ML estimates

Formula & Symmetry & Method & Result \\
\hline
I-42d CuAlS2(110) on Fm-3m TbN(100) & - & ML-r2SCAN+rVV10 & shortest distance across 1.85 Å \\
cubic Ir$_2$Y & No. 227 & ML-r2SCAN+rVV10 & density 14.8 g/cm³ \\
ScCu2 & P6/mmm & ML-r2SCAN & interband ε2 (0.5 eV) 58 \\
monoclinic InMoLaO$_6$ & No. 14 & ML-r2SCAN & Poisson ratio 0.332 \\